Surrogate-model predictions

- monoclinic HfO2 in P21/c, interstitial Co next to interstitial Cu: ML-predicted HSE binding energy Eb for (Co_i–Cu_i)× formed from Co_i× + Cu_i× (energy released on pairing) 0.69 eV
- zinc-blende gallium phosphide in F-43m, no. 216, Hf-Se pair (Hf_Ga–Se_P): surrogate HSE binding energy Eb for neutral pair from neutral constituents (energy released on pairing) 0.02 eV
- LaAlO3 in R-3c, Mo migration by the interstitial mechanism, rhombohedral, charge +4: ML-HSE migration barrier 2.49 eV
- cubic ceria, vacancy-K pair (V_Ce–K_i): estimated HSE (remark: shallow levels aren't counted) (3−/−) level relative to the valence band maximum 1.49 eV
- Y3Al5O12 (YAG) in Ia-3d, no. 230, interstitial Re (Re_i) diffusion, garnet, triply positive: estimated r²SCAN migration barrier 1.4 eV
- zinc-blende Si0.5Ge0.5, Cu-Na pair (Cu_i–Na_i), alloy in an ordered configuration: ML-predicted HSE (remark: shallow levels aren't counted) (0/2+) level relative to the valence band maximum 0.61 eV
- wurtzite gallium nitride, C-Sr pair (C_Ga–Sr_Ga): ML-predicted HSE binding energy Eb for n-type limit, EF = Ec (energy released on pairing) 1.35 eV
- ZrSiO4 (zirconium silicate) in I41/amd, no. 141, V_O-mediated S_O diffusion, zircon-type, net charge 0: ML-r²SCAN migration barrier 4.01 eV
- zircon-type hafnium silicate, Se-vacancy pair (Se_O–V_O): ML-HSE binding energy Eb for (Se_O–V_O)× formed from Se_O× + V_O× (energy released on pairing) 0.77 eV
- wurtzite aluminum nitride in P63mc, no. 186, Re-Na pair (Re_Al–Na_i): ML-HSE binding energy Eb for (Re_Al–Na_i)•• formed from Re_Al• + Na_i• (energy released on pairing) -0.34 eV
- baddeleyite (zirconia), substitutional Mo on the Zr site complexed with an interstitial vanadium atom: surrogate HSE (remark: shallow levels aren't counted) (+/2+) level relative to the valence band maximum 3.05 eV
- alpha-alumina in R-3c, no. 167, Ag-H pair (Ag_Al–H_i): ML-estimated HSE (remark: shallow levels aren't counted) (3−/−) level relative to the valence band maximum 6.47 eV
- rutile titanium dioxide in P42/mnm, no. 136, Sn-K pair (Sn_Ti–K_i): ML-predicted HSE binding energy Eb for (Sn_Ti–K_i)• formed from Sn_Ti× + K_i• (energy released on pairing) -0.04 eV
- wurtzite ZnO in P63mc, Si on Zn's site next to Sr on Zn's site: surrogate HSE binding energy Eb for neutral pair from neutral constituents (energy released on pairing) 0.16 eV
- zinc-blende gallium arsenide in F-43m, no. 216, Lu-Sb pair (Lu_Ga–Sb_Ga): estimated HSE binding energy Eb for neutral pair from neutral constituents (energy released on pairing) 0 eV
- ordered Hf0.5Zr0.5O2 in Pc, no. 7, C-W pair (C_Hf–W_Hf), alloy in an ordered configuration: ML-predicted HSE binding energy Eb for (C_Hf–W_Hf)′′′′′′ formed from C_Hf′′′′ + W_Hf′′ (energy released on pairing) 0.11 eV
- α-quartz silica, I-Cu pair (I_O–Cu_i): surrogate HSE binding energy Eb for EF = Ev + Eg/2 (energy released on pairing) -0.64 eV
- cubic boron nitride, Ti-vacancy pair (Ti_B–V_B): surrogate HSE (remark: shallow levels aren't counted) (−/0) level relative to the valence band maximum 2.28 eV
- beta-gallium oxide in C2/m, no. 12, K-Si pair (K_Ga–Si_O): ML-predicted HSE binding energy Eb for (K_Ga–Si_O)× formed from K_Ga′′ + Si_O•• (energy released on pairing) 2.84 eV
- Cu2O (cuprous oxide) in Pn-3m, no. 224, Al-H pair (Al_Cu–H_i): surrogate HSE binding energy Eb for (Al_Cu–H_i)•• formed from Al_Cu•• + H_i× (energy released on pairing) -0.1 eV
- InGaZnO4 (IGZO) in P2/m, no. 10, Sn-Ti pair (Sn_Ga–Ti_Zn), alloy in an ordered configuration: ML-predicted HSE binding energy Eb for p-type limit, EF = Ev (energy released on pairing) -0.6 eV
- 2H-MoS2 in P63/mmc, Re on Mo's site next to Ti on Mo's site: ML-predicted HSE binding energy Eb for (Re_Mo–Ti_Mo)′ formed from Re_Mo• + Ti_Mo′′ (energy released on pairing) 0.84 eV
- La2O3 in P-3m1, Ag migration by the interstitial mechanism, hexagonal, charge 0: surrogate r²SCAN migration barrier 0.77 eV
- Sc2O3 (scandium oxide) in Ia-3, no. 206, interstitial Ge (Ge_i) diffusion, bixbyite, net charge 0: ML-predicted HSE migration barrier 1.13 eV